Machine-learning estimates, not calculations

Compound; Functional; Remark; Ideal work of separation (W_sep) [J/m²]
YbPd(110) on top of ScPt₃(110); estimated r²SCAN+rVV10; -; 3.56
TiIr₃(111) on top of trigonal GeO₂(101̄0); estimated r²SCAN+rVV10; this method failed a lab check: work of separation; 3.36
Nb₃Si₂(110) on top of Y₂GeO₅(201̄); estimated r²SCAN+rVV10; this method failed a lab check: work of separation; 2.3
MgAl₂O₄(110) on top of ThO₂(110); estimated r²SCAN+rVV10; -; 1.46